Machine-learning estimates, not calculations

When K on C's site next to P on Si's site in 4H-SiC in P63mc is calculated with ML-predicted DFT-HSE06, the pairing energy for (K_C-P_Si)^{1-} formed from K_C^{2-} + P_Si^{1+} (positive if bound) is 2.27 eV.

We ran surrogate DFT-HSE06 on Ag on B's site next to In on B's site in h-BN in P63/mmc and found that its pairing energy for neutral defects (positive if bound) is 1.1 eV.

We ran surrogate DFT-HSE06 on the P–O complex (P_C–O_i) in C in Fd-3m, no. 227 and found that its pairing energy for (P_C-O_i)^{1+} formed from P_C^{1+} + O_i^{0} (positive if bound) is -0.08 eV.

When Sr on Si's site next to Zr on Si's site in diamond cubic Si in Fd-3m is calculated with surrogate DFT-HSE06 (remark: shallow levels aren't counted), the (0/1+) donor level above the valence band is 0.37 eV.

We ran ML-predicted DFT-HSE06 on the Zr–Na complex (Zr_Hf–Na_i) in monoclinic HfO2 in P2_1/c, no. 14 and found that its pairing energy for (Zr_Hf-Na_i)^{1+} formed from Zr_Hf^{0} + Na_i^{1+} (positive if bound) is 0.04 eV.

We ran surrogate DFT-HSE06 on interstitial Bi (Bi_i) diffusion in ZnTe (q = +3) and found that its migration barrier is 1.37 eV.

We ran estimated DFT-HSE06 on the Lu–Fe complex (Lu_Ga–Fe_i) in GaN (remark: shallow levels aren't counted) and found that its (2+/3+) triple donor level above the valence band is 0.15 eV.

When Br on O's site next to P on In's site in bixbyite In2O3 in Ia-3 is calculated with estimated DFT-HSE06, the pairing energy for (Br_O-P_In)^{1+} formed from Br_O^{1+} + P_In^{0} (positive if bound) is 0.88 eV.